Estimates from a network trained on simulations for known or invented materials (not simulated directly):

V$_{12}$AlP$_3$ (Pmmm); ML-DFT-r2SCAN; P(E$_F$) -20 %
CoTiS2 (Cmce); ML-r²SCAN+rVV10; spin polarization of the current -43 %
Li$_2$NiFeO$_4$ (Pmn2$_1$); ML-r²SCAN+U; largest local moment 3.5 μB
Ti$_2$Cu$_{13}$Ag$_2$Pd$_6$ (Pmmn); ML-DFT-r2SCAN; Q$_{LSP}$ (−ε′/ε″) at 633 nm 0.3
Mg$_{19}$SnSe$_3$S$_{15}$O$_2$ (P2$_1$); ML-r²SCAN+rVV10; magnetic moment 0.00 μB per atom
Sc2SiS (I-42d), neutral Sc vacancy, Sc-rich; ML-r²SCAN+rVV10; defect formation energy without geometry optimisation 3.7 eV
Ti$_3$Cr$_9$C$_8$N$_3$ (I$\bar{4}$m2); ML-DFT-r2SCAN; maximum spin moment within an atomic sphere 1.4 μB
Rb$_3$CaZn$_2$F$_9$ (P$\bar{3}$m1); ML-DFT-r2SCAN; ab-plane hole mass 3 mₑ